Neural-network predictions for real and hypothetical materials

a-SiAlTiOxNy (Si:Al:Ti = 48:40:12, O:N = 90:10)
functional: ML-r2SCAN meta-GGA
remark: a learned potential made the glass
estimated E_g including tail states: 2.50 eV

PbLi8O6 (R-3), N incorporated on the O sublattice, defect formation energy minimized over growth conditions
functional: ML-r²SCAN with HSE06 band edges
remark: further charges may be stable
formation energy ΔE_f with the Fermi level at the center of the bandgap: 4.89 eV

La2CN3Br (Cmmm)
functional: ML-r2SCAN meta-GGA
isotope-pure κ_ph at T = 300 K, averaged over directions (BTE, r2SCAN): 3.3 W m-1 K-1

amorphous Co49La40Zr11 oxide
functional: ML-r²SCAN with HSE06's shift
remark: a learned potential made the glass; this method failed a lab check
estimated band gap energy by the Tauc method: 4.12 eV

GaHgIO6 (P-31c)
functional: ML-r2SCAN meta-GGA
estimated E_g: 1.05 eV

Au5Pt3Ba16 (Cm)
functional: ML-r2SCAN meta-GGA
estimated E_g: 0.00 eV

SiSeS (P-1), Al incorporated on the Si sublattice
functional: ML-r²SCAN+rVV10 with HSE06 band edges
remark: further charges may be stable
(-1/0) acceptor level above the valence band: 1.03 eV

Ca2Si2Zn3 (C2/m)
functional: ML-r2SCAN meta-GGA
estimated E_g: 0.00 eV

GaBaAgF6 (P312)
functional: ML-r2SCAN meta-GGA
formation energy per atom: -2.97 eV per atom

hexagonal La (0001)/cubic Cr3Si (111) interface
functional: ML-r²SCAN+rVV10
remark: this method failed a lab check
separation work: 3.29 J/m2

Fm-3m MgS(100) on I4/mmm Bi2O2Se(103)
functional: ML-r²SCAN+rVV10 with HSE06 band edges
valence band offset ΔE_v (positive if lower in Bi2O2Se): -0.32 eV

Na2BaLaF8 (I-4m2)
functional: ML-HSE06 hybrid DFT
estimated E_g: 0.00 eV

a-Co0.39B0.29N0.32
functional: ML-r2SCAN meta-GGA
remark: a learned potential made the glass
formation energy E_f: -0.05 eV per atom

LaC(0001) surface (R32)
functional: ML-r2SCAN meta-GGA
surface formation energy: 0.72 J/m2

SnAgTm2 (P4/mmm), neutral missing Sn atom, μ_Sn at the Sn-rich limit
functional: ML-r2SCAN meta-GGA
formation energy: 2.61 eV

Na2Ni(SeO4)2·2H2O (P-1)
functional: ML-r²SCAN+U
bulk modulus B: 48.0 GPa

MgCu2GeSe4 (Pmn21)
functional: ML-r2SCAN meta-GGA
estimated E_g: 0.57 eV

BeZnTe2(100) surface (Pmn21), from the bulk band edges
functional: ML-HSE06 hybrid DFT
ionisation energy: 5.44 eV

a-Si0.71P0.17Ca0.12O1.965
functional: ML-r²SCAN with HSE06's shift
remark: a learned potential made the glass; this method failed a lab check
estimated band gap energy by the Tauc method: 7.30 eV

C6H10Cl2N4 (P21/c)
functional: ML-r²SCAN+rVV10
conduction-band effective mass: 4.1 m_0

CuTi2(114) surface (I4/mmm)
functional: ML-r2SCAN meta-GGA
DFT-r2SCAN adsorption energy of atomic hydrogen: -1.19 eV

cubic Ba2MgWO6 (110)/rhombohedral NaRhO2 (0001) stack
functional: ML-r²SCAN+rVV10 with HSE06 band edges
valence band offset ΔE_v (positive if lower in NaRhO2): -2.84 eV

Mg6AlO8 (Fm-3m), neutral O vacancy, O-rich
functional: ML-r2SCAN meta-GGA
formation energy: 0.57 eV

Sr3Si2O7(100) surface (Cmc21), from the bulk band edges
functional: ML-HSE06 hybrid DFT
ionisation energy: 4.54 eV

niobium in iridium at 400 K
functional: ML-r2SCAN meta-GGA
segregation free energy at grain boundaries (ΔF_seg): -0.37 eV

TaScO4 (P-421m)
functional: ML-r²SCAN+rVV10
estimated E_g: 3.65 eV

Rh (111) deposited on W2C (111)
functional: ML-r²SCAN+rVV10
remark: this method failed a lab check
ideal work of separation (W_sep): 4.43 J/m2

Rb2Sb4O7 (P-1)
functional: ML-HSE06, on the structure from r²SCAN+rVV10
high-frequency dielectric constant (HSE06): 3.60

crystalline Ta3BeN4 deposited on amorphous Al2O3, with 2 O/nm² at the interface
functional: ML-r2SCAN meta-GGA
remark: a learned potential made the glass
work per unit area to separate the interface without relaxation: 2.03 J/m2

fluorine in aluminum at 550 K
functional: ML-r2SCAN meta-GGA
segregation free energy at grain boundaries (ΔF_seg): -0.76 eV

In11Ba4Mn (P2/m)
functional: ML-r2SCAN meta-GGA
G: 20.9 GPa

Al4Si3O12 (Pnma), (100) surface
functional: ML-r2SCAN meta-GGA
surface formation energy: 1.18 J/m2